Surrogate-model predictions

{"formula": "wurtzite GaN", "sg": "P63mc", "case": "La_Ga substitutional defect as a nearest neighbour of the La-on-Ga substitution", "xc": "estimated HSE06", "neutral binding energy [eV]": -0.04}
{"formula": "4H-SiC", "case": "extra H atom between lattice sites in the first coordination shell of Ge substituting for Si", "xc": "ML-HSE06", "complex binding energy with E_F at the conduction band's bottom [eV]": -0.02}